Estimates, from a fitted model

Columns: ML-estimated modulus of elasticity [gigapascals]; ML-estimated bulk modulus [GPa]; ML-estimated formation energy [eV atom⁻¹]
Ta0.33Fe0.22Al0.135Ge0.315 is 249 191 -0.37
CoBiSeO is 84 73 -0.73
Gd₂AlCu₃ (Pnma) is 88 78 -0.34
Ta₀.₁₆Fe₀.₈₄ is 238 173 -0.07
Sc3Nb2La3N2 is 112 86 -0.76
Mn0.49Cu0.51 is 129 99 -0.02
GdAl is 95 60 -0.48
Zr₃CoOs is 138 139 -0.41